Estimates for ideal, clean interfaces

full-Heusler Co2FeAl(110)/cubic ScPt3(110) junction
functional: ML-estimated r²SCAN+rVV10
separation work: 4.57 J/m²

MAX-phase Ti2GaN(10-11)/A15 Cr3Si(100) junction
functional: ML-estimated r²SCAN+rVV10
separation work: 3.32 J/m²

chalcopyrite AgAlTe2(101)/scheelite ZrGeO4(112) junction
functional: ML-estimated r²SCAN+rVV10
separation work: 0.94 J/m²

hexagonal Co(0001)/wolframite-type ZnWO4(110) junction
functional: ML-estimated r²SCAN+rVV10
remark: this method failed a lab check: work of separation
separation work: 1.55 J/m²